ML estimates for known or invented materials (not simulated directly).

Formula & Method & Remark & Electron barrier [eV] \\
\hline
monolayer MoSSe (S side down) on Ca2N & ML-r²SCAN+rVV10 with HSE06 band edges & this method failed a lab check & 0.42 \\
1L InSe supported on HfTe$_{2}$ & ML-r²SCAN+rVV10 with HSE06 band edges & this method failed a lab check & 0.81 \\